Estimates for ideal, clean interfaces

Calculations on P63/mmc VP(10-10) on Pmn21 Cu3PSe4(010) with surrogate r2SCAN+rVV10 (remark: this method failed a lab check: work of separation) yield a work of interfacial separation of 1.15 J m-2.
With surrogate r2SCAN+rVV10, we obtain for Fm-3m YP(100) on P6/mmm YSi2(10-10) a work of interfacial separation of 1.04 J m-2.
Calculations on P63/mcm Hf5Si3(10-10) on Pnma CaZrO3(100) with surrogate r2SCAN+rVV10 (remark: this method failed a lab check: work of separation) yield a work of interfacial separation of 2.46 J m-2.
Calculations on hexagonal Nb2AlC (0001) on tetragonal La2O2Te (103) with surrogate r2SCAN+rVV10 (remark: this method failed a lab check: work of separation) yield a work of interfacial separation of 1.94 J m-2.
Calculations on cubic Nb3Sn (110) on η′-Cu6Sn5 (001) with surrogate r2SCAN+rVV10 yield a work of interfacial separation of 3.68 J m-2.
With surrogate r2SCAN+rVV10, we obtain for tetragonal NbP (001) on rhombohedral GaF3 (10-14) (remark: this method failed a lab check: work of separation) a work of interfacial separation of 2.39 J m-2.
With surrogate r2SCAN+rVV10, we obtain for cubic LaMg (110) on monoclinic SrNb2O6 (010) (remark: this method failed a lab check: work of separation) a work of interfacial separation of 1.94 J m-2.
With surrogate r2SCAN+rVV10, we obtain for C40 TaGe2 (10-10) on tetragonal ZrS (001) a work of interfacial separation of 1.42 J m-2.